Neural-network predictions for materials that may not exist.

ML-r2SCAN+rVV10 run on C7H12CuN5S3 (P2_1/m) finished: conduction-band effective mass = 4 m₀
ML-r2SCAN+rVV10 run on interface between Rh(001) and N-terminated Ta2N(−12−11) (remark: this method failed a lab check) finished: interface separation energy = 4.7 J/m^2
ML-r2SCAN+rVV10 run on amorphous sodium silicon titanium calcium oxide (Si/(Na+Si+Ti+Ca) = 0.35, Ti/(Na+Si+Ti+Ca) = 0.2, Ca/(Na+Si+Ti+Ca) = 0.04) (remark: a learned potential made the glass) finished: mass density = 2.7 g/cc
ML-r2SCAN with HSE06's shift run on amorphous strontium aluminum silicon oxide (Al/(Sr+Al+Si) = 0.3, Si/(Sr+Al+Si) = 0.23) (remark: a learned potential made the glass; this method failed a lab check) finished: estimated Tauc optical gap = 5.4 eV